In place of calculations or measurements, all entries below give a machine-learned model's estimate of what the named method would yield. Some random noise has been added.

Estimated relaxed work of separation (cost per unit area of detaching the film, with the impurity on the more favourable face) for baddeleyite-type ZrO2(111) covered first with a sheet density of 9.4e14 F atoms per cm² and then with In(101) (remark: not checked against measurements) (surrogate r2SCAN): 1.4 J/m².
We report the surrogate r2SCAN bulk-to-interface segregation energy for W at an interstitial site at the junction of amorphous TiO2 and Ge(001) (remark: an idealized interface; a learned potential made the glass) as -3.16 eV.
Surrogate r2SCAN predicts the dopant segregation energy (positive if the dopant prefers the semiconductor interior to every interface site) for the Nb interstitial at the interface of Si(001) with an overlayer of LaGe (remark: an idealized interface) to be about -1.2 eV.
Surrogate r2SCAN predicts the segregation energy (energy change on moving the dopant from inside the semiconductor to its most stable interface site) for the Lu (hcp)/Si(110) interface with one Cl atom in an interstitial position (remark: an idealized interface) to be -4.8 eV.
Note that the surrogate r2SCAN bulk-to-interface transfer energy (dopant energy at the best interface site minus that in the semiconductor) for B at an interstitial site at the interface that Si(110) forms with GdSi (remark: an idealized interface) is -4.1 eV.
In the case of the Cd(0001)/CoSi(110) (FeSi structure) interface after the addition of Zr at a coverage of 1/4 ML (remark: not checked against measurements), the relaxed interfacial work of separation from surrogate r2SCAN is 1.7 J/m2.
With the surrogate r2SCAN functional, the dopant segregation energy (best interface site relative to the semiconductor interior, negative if the interface is preferred) for the H interstitial at the YSb (rock salt)/Ge(001) interface (remark: an idealized interface) works out to -1.1 eV.
The entry for a substitutional Sb atom at the interface between Pd5B2 and Si(001) (remark: an idealized interface) records the surrogate r2SCAN interfacial dopant segregation energy as -1.4 eV.
Applied to a film of Al3Sc(111) on HfC(001) (rock salt structure) with H at a dose of 1.0e15 cm^-2 at the interface (remark: not checked against measurements), surrogate r2SCAN gives the relaxed work of separation as 1.2 J/m².
